Properties predicted by machine learning for real and hypothetical materials

Compound; Symmetry; System; Method; Result
cubic Be₃Sn₄Ge₃O₁₂Te; P4̄3n, No. 218; -; ML-r2SCAN+U shifted to the HSE06 gap; α_direct at λ = 589 nm 0.0 per μm
PbHf24Si7O64; P-42m; at 300 K; ML-r²SCAN; frequency ω at which the normalized cumulative κL reaches 50% 69.6 cm⁻¹